Estimates, from a fitted model

Columns: ML-estimated band gap [eV]; ML-estimated Debye temperature [K]; ML-estimated thermal conductivity [W/m·K]
Cd2SnS4, 2.17, 225, 1.4
Sn₀.₉₅In₀.₀₅O₂, 3.90, 535, 53
RbSe, 1.89, 150, 0.8
Mn1.8Mg0.2GeO4, 3.83, 494, 3.5
ZnTe₆Se₁₃, 1.09, 169, 0.8
In₀.₆₉Ga₀.₃₁P, 1.72, 335, 16
K0.95Ag0.05NaSe, 2.62, 233, 1.4
K₂Zn₅Si₀.₃₂As₃.₆₈, 1.15, 256, 1.5
BaMgSe₂, 3.19, 232, 1.4
In₂SiTe₃, 0.71, 145, 0.67
MgP₂Ge, 2.08, 400, 21
GdCo₀.₉₅Cu₀.₀₅O₂.₉₆₈, 1.27, 443, 5.1
Zr₀.₉₉Cu₀.₀₁O₂, 5.28, 585, 7.7
tetragonal Mg(TlO₃)₂ [P4₂/mnm], 2.02, 342, 6.5
Rh₂S₂.₈₅Se₀.₁₅, 0.69, 391, 6.8
Zr₀.₅₉Ta₁.₄₁N₃.₀₃O₀.₁₂, 1.67, 480, 5.4
SrLi₂GeSe₄, 2.54, 237, 1.5
H₆Pt₀.₇Ni₀.₃C₄S₆, 2.05, 220, 2.4
Tb₁.₆Dy₀.₄O₃, 4.60, 386, 4.8
CaLiB₅O₉, 6.80, 601, 3.0
CdSiPbSe4, 1.94, 180, 0.60
orthorhombic CsSmCdO₃ [Cmcm], 3.61, 266, 1.5
CrBr₂.₇Cl₀.₃, 1.65, 178, 1.4
Al₀.₉Ga₀.₁N, 5.67, 893, 28
In₂Bi₄Sn₄S₁₃, 1.06, 213, 0.72
CuGa0.95In0.05Te2, 1.27, 226, 5.1
orthorhombic KInS₂O₆ [Pnma], 4.87, 285, 1.8
monoclinic AgCaAlTe₃ [Cm], 1.66, 181, 0.69
Cu₁.₉₆Zn₀.₉₉Ge₀.₂₇₇₂Sn₀.₀₀₂₈Si₀.₇₄Se₄, 1.85, 270, 1.8
Ho₂PO₂, 1.12, 312, 6.1
tetragonal KEuCO₄ [P-42₁m], 3.43, 336, 3.5
CBr₃, 3.72, 126, 1.5